compound & symmetry & system & theory & ionization energy [eV] \\
\hline
(311)-oriented cubic SrMgGe surface & Fd-3m & from the bulk band edges & ML-HSE06 & 2.9 \\
(110)-oriented orthorhombic Na2ZnBr4 surface & Pnma & from the bulk band edges & ML-HSE06 & 8.1 \\
MgAlCrS4 & Imma & (101) surface, from the bulk band edges & ML-r2SCAN & 5.4 \\
GaSb & F-43m & (110) surface, from the bulk band edges & ML-r2SCAN & 4.6 \\